| Formula | Space group | System | Method | Remark | Result |
|---|---|---|---|---|---|
| Sn2BaTe3 | Pmc21, No. 26 | - | ML-r2SCAN+rVV10 | - | conduction-band effective mass 0.3 m₀ |
| Mg8Si7SnAs4P12 | C2, No. 5 | - | ML-HSEsol | - | low-frequency dielectric constant 10 |
| (001) Au3BaGe4 surface | P4/mmm, No. 123 | - | ML-r²SCAN | - | γ_surf 0.8 J/m2 |
| Zr | P63/mmc, No. 194 | dilute solid solution of strontium | ML-r²SCAN | - | solution energy relative to the elemental solute 1.9 eV |
| amorphous Nb2Si2O9/GaN interface | - | - | ML-r2SCAN with hybrid band edges | a learned potential made the glass; this method failed a lab check | conduction band offset (CBO, Nb2Si2O9 minus GaN) 1.4 eV |
| Ta4EuP12 | Im-3, No. 204 | - | ML-r²SCAN | without LO-TO splitting | highest-frequency Γ mode without LO–TO splitting 432 cm-1 |
| Ca2Ru5Ga9 | I4/mmm | - | ML-r²SCAN | - | estimated band gap Eg 0.0 eV |
| HfS2(0001)/ZnGeN2(100) stack | - | - | ML-r2SCAN+rVV10 | this method failed a lab check | work of separation 0.5 J/m2 |
| non-crystalline Sn17.3Zr9.3Si5.3Hf1.3O66.7 | - | - | ML-r2SCAN+rVV10 | a learned potential made the glass | ΔEf -2.5 eV per atom |
| SiGe(100) with a Ca5Si3 overlayer | - | - | ML-r2SCAN with HSE06 band edges | this method failed a lab check | φBn 0.6 eV |
| Fe(110) on TiSi2(111) (C54 structure) | - | - | ML-r2SCAN+rVV10 | this method failed a lab check | work of separation 3.8 J/m2 |
| Pa-3 SrN2O6(100) on P-6m2 NbN(10-11) | - | - | ML-r2SCAN+rVV10 | this method failed a lab check | work of separation 3.9 J/m2 |